Estimates, from a fitted model

Table. ML-estimated band gap [eV].
Ca$_{3}$Ga$_{1.8}$Al$_{0.2}$O$_{6}$ is 4.80
K$_{0.4}$Cs$_{0.6}$Br is 6.84
KTa$_{0.03}$Nb$_{0.97}$Se$_{3}$ is 0.87
Al4 N4 Si19 is 0.96
RbDy$_{0.4}$Y$_{1.6}$CuSe$_{4}$ (Cmcm) is 1.66
Br1 O2 Pb1 Y1 is 3.53
Zn$_{2}$Sn$_{0.5}$Ge$_{0.5}$S$_{4}$ is 2.79
I6 S1 Tl2 is 1.66
Be1 C2 Cl10 is 5.98
Cs0.6K0.4LuS2 is 3.84
Sb$_{1.9}$Bi$_{0.1}$Se$_{3}$ is 1.05
ZnB2O4 is 6.36
As2 Mn1 Sr2 is 1.00
BaTa2P2O11 is 4.03
Ag1 Al1 Cr4 O8 is 2.90
SrMo$_{0.7}$W$_{0.3}$SiO$_{5}$ (C2/c) is 1.29